ML estimates for real and hypothetical materials.

Cr2SrSi2C (space group Cccm, #66); ML-r2SCAN; K/μ: 1.26
LuAuSn (space group P3m1); ML-r2SCAN; reflectivity for light of wavelength 450 nm: 55 %
Cs2GeCl5F (space group I4mm, #107); ML-r2SCAN+rVV10 shifted to the HSE06 gap; n_c(589 nm): 1.7
Hf4CoC2 (space group Cmcm); ML-r2SCAN; cell volume per atom: 15 Å^3/atom
monoclinic TiBa2O4; ML-r2SCAN; SOC-corrected cohesive energy: 6.1 eV/atom
In2CuTe2F4 (space group Cmcm, #63); ML-r2SCAN+rVV10; electronic density of states at the Fermi level N(E_F): 0.18 per eV per atom
InNi3Sr4 (space group P4/mmm, #123); ML-r2SCAN; reflectance at the dip minimum: 47 %
Sr20As4Se7S7 (space group P21/m, #11); ML-r2SCAN+rVV10 and r2SCAN; electron polaron coupling constant α: 1.7
Co5Ga2La3Sr10O25 (space group P-1, #2); ML-r2SCAN+U shifted to the HSE06 gap; Δn(λ → ∞): 0.10
CrKCs2H6 (space group C2, #5); ML-r2SCAN + SOC; SOC-induced spin-splitting parameter α (conduction band): 0.074 eV Å
BaSr2CaS4 (space group P2/m); ML-r2SCAN+rVV10 and r2SCAN; largest ω_LO among the polar modes: 302 1/cm
Rh3Mn (space group Pmmn, #59); ML-r2SCAN; CIELAB lightness L*: 86
Dy2OS2 (space group P21/c, #14), Mn on the Dy site (Mn_Dy), optimal growth conditions for forming the defect; ML-r2SCAN with HSE06 band edges (remark: further charges may be stable); E_f(q = +2, E_F = E_VBM): 0.8 eV
Cr2IrSe5 (space group P2/c); ML-r2SCAN+rVV10; estimated E_g^SOC: 0.0 eV
RuBa3P3 (space group Cmce, #64); ML-r2SCAN; μ_0M: 0.01 T
Nb2Sr5O9I2 (space group P63/mmc, #194); ML-r2SCAN; average sound velocity: 2.7 km s⁻¹